Estimates, from a fitted model

Columns: ML-estimated band gap [electron volts]; ML-estimated thermal conductivity [W/m·K]
NiY₂O₄ 3.39 3.6
Mg₃O₂IN 3.97 3.3
NaGaS₂ 3.55 3.5
In₂SnSiS₆ 2.07 0.80
Rb2WO3.92S0.08 4.89 1.0
FeBi₀.₆P₀.₄Se₃O₉ 2.59 1.9
Fe4O3 (I41/amd) 1.54 4.2
Sr₄ZnW₂O₁₁ 3.83 2.0
K2Ta2Mo3Se3O21 3.33 1.6
Sr4ZnSe5 2.94 1.5
Gd₂ZnGeO₆ 5.27 3.0
CsSi₀.₆Ge₀.₄BiS₄ 2.06 0.48
N4Ce3 1.47 4.6
Cs₁.₉₈K₀.₀₂Hg₃I₈ 2.54 0.26
As₁₀Ba₂Zn₁₃ 0.37 1.5
Rb₃Nb₃Si₂Te₁₃ 0.82 0.60
AgCdAs 0.16 1.2
C₀.₈B₀.₂ 2.82 180
tetragonal La₂ClBrO₂ (P4/nmm, No. 129) 5.45 2.6
Rb2AgF2.9Br1.1 2.01 0.79
TlVFeSe₂ 0.32 1.6
Au₀.₀₆Na₁.₉₄ZnSe₂ 2.59 1.2
La₀.₉₆FeO₂.₈Ag₀.₂ 1.98 3.5
Na₀.₆₁K₀.₃₉Ag₂PS₄ 2.87 0.42